A fitted model's guesses (not calculations):

Crystal; Theory; Unrelaxed work of separation [J/m²]
platinum (111)–1L molybdenum diselenide interface; ML-r2SCAN+rVV10; 1.1
niobium carbide (100)–1L hafnium diselenide interface; ML-r2SCAN+rVV10; 0.8
magnesium (0001)–1L tin monosulfide interface; ML-r2SCAN+rVV10; 0.5
rhodium (110)–1L zirconium disulfide interface; ML-r2SCAN+rVV10; 2.4
monolayer PtTe2 on HfN(100); ML-r2SCAN+rVV10; 1.6
Ti3C2Cl2–1L bismuth selenide interface; ML-r2SCAN+rVV10; 0.2
gold (110)–1L bismuth oxychloride interface; ML-r2SCAN+rVV10; 0.4
cobalt disilicide (110)–1L palladium diselenide interface; ML-r2SCAN+rVV10; 2.5